Estimates for ideal, clean interfaces

* cubic TiN(100) deposited on cubic ErSb(100): ML-predicted r²SCAN+rVV10 work of separation 1.2 J/m²
* hexagonal Co(10-11) deposited on perovskite NdRhO3(001): ML-predicted r²SCAN+rVV10 (remark: this method failed a lab check: work of separation) work of separation 2.9 J/m²
* WC-type MoP(10-11) deposited on cubic C(110): ML-predicted r²SCAN+rVV10 (remark: this method failed a lab check: work of separation) work of separation 4.3 J/m²
* monoclinic Ni5Ge3(100) deposited on trigonal CuScS2(11-20): ML-predicted r²SCAN+rVV10 (remark: this method failed a lab check: work of separation) work of separation 1.9 J/m²
* tetragonal TiAlN2(001) [rock salt (100)] deposited on rhombohedral Bi(01-12): ML-predicted r²SCAN+rVV10 work of separation 1.2 J/m²
* hexagonal MgB2(10-11) deposited on trigonal Sb2Te(0001): ML-predicted r²SCAN+rVV10 work of separation 0.9 J/m²
* hexagonal Ti3Se4(10-10) deposited on AuCu3-type TmIn3(100): ML-predicted r²SCAN+rVV10 work of separation 1.4 J/m²
* perovskite NdRhO3(100) deposited on half-Heusler DyNiSb(110): ML-predicted r²SCAN+rVV10 work of separation 2.8 J/m²